Compound & Symmetry & Method & Shear modulus [GPa] \\
\hline
AlLiCs$_{2}$Cl$_{6}$ & #225 & ML-DFT-r2SCAN & 14 \\
Pd$_{4}$YCa$_{3}$ & #123 & ML-DFT-r2SCAN & 26 \\
Hf3Zr4Sc2TiAs12O2 & P1 & ML-DFT-r2SCAN & 62 \\
H$_{22}$C$_{9}$S$_{2}$BrCl$_{2}$O$_{3}$ & #14 & ML-r²SCAN+rVV10 & 6 \\
ordered Ba$_{0.8}$SrCa$_{1.2}$Ag$_{2}$Ge$_{2}$ & #166 & ML-DFT-r2SCAN & 26 \\
CoNpC$_{4}$ & #55 & ML-DFT-r2SCAN & 108 \\
Al$_{2}$Rh$_{2}$Y & #167 & ML-DFT-r2SCAN & 38 \\
NbBa$_{5}$N$_{4}$F$_{2}$ & #38 & ML-DFT-r2SCAN & 21 \\
C$_{4}$H$_{8}$Br$_{4}$O$_{2}$Sn & #60 & ML-r²SCAN+rVV10 & 6 \\
TiCr$_{2}$BiO$_{8}$ & #65 & ML-r²SCAN+rVV10 & 104 \\
B$_{4}$As$_{3}$Sb & #31 & ML-DFT-r2SCAN & 117 \\
Ag16Te4Se5O15 & Pc & ML-DFT-r2SCAN & 12 \\